Surrogate-model predictions for known or invented materials

Crystal; Space group; Case; Theory; Remark; Result
Ca1 La1 N1 O1 Te1; R-3m; -; ML-r2SCAN+rVV10; -; electron effective mass m* 0.90 m0
B2 Mg3 O6; Pnnm; nickel atom occupying a magnesium lattice site; ML-HSE06; further charges may be stable; acceptor ionization energy (0/−) 5.54 eV
CsBaYWO6; I4/mmm; -; ML-r²SCAN; without LO-TO splitting; highest phonon wavenumber at q = 0 (without LO–TO splitting) 841 cm⁻¹
In3 S4; Cmmm; -; ML-r²SCAN; -; predicted VBM–CBM gap 0.00 eV